Rough figures, taken from calculations and perturbed at random

approximate HSE06 predicts that a complex of a Si_Hf substitution and a Ta_Hf substitution in polar orthorhombic HfO2 has a fixed-charge binding energy for Si_Hf(+1) + Ta_Hf(+1) → Si_Hf–Ta_Hf(+2) of 0.2 eV. approximate HSE06 gives one P atom in place of a host Si atom in the first coordination shell of the O_C substitutional defect in 4H-SiC an energy lowering upon pairing, O_C(0) + P_Si(+1) → O_C–P_Si(+1) of 1.48 eV. approximate HSE06 gives the Al_Hf-Sr_Hf complex in HfZrO4 in Pc (an ordered alloy) a binding energy for Al_Hf(-1) + Sr_Hf(-2) → Al_Hf–Sr_Hf(-3) of 0.26 eV. approximate HSE06 gives O on C's site next to Sn on C's site in C in Fd-3m a binding energy (positive if they attract) (O_C(-1) + Sn_C(0) → O_C–Sn_C(-1)) of 4.44 eV. approximate HSE06 gives P on Ge's site next to a vacancy of Ge in germanium a pair binding energy at total charge -2 of 1.34 eV. approximate HSE06 predicts that the first-neighbour pair formed by an empty O lattice site and the Zr vacancy in monoclinic ZrO2 in P21/c (remark: the host may rearrange around v_O–v_Zr(0); the host may rearrange around v_Zr(0); v_Zr can rearrange into a lower defect) has a binding energy (positive if they attract) (between neutral defects) of 6.29 eV. approximate HSE06 predicts that Zr substituting for Al paired with substitutional N on the O site at nearest-neighbour distance in α-Al2O3 in R-3c has a charge-conserving binding energy for N_O(0) + Zr_Al(+1) → N_O–Zr_Al(+1) of 0.06 eV. approximate HSE06 gives Sb substituting for Si in the first coordination shell of Se on the Si sublattice in diamond cubic Si a binding energy (Fermi level at mid-gap) of 0.21 eV.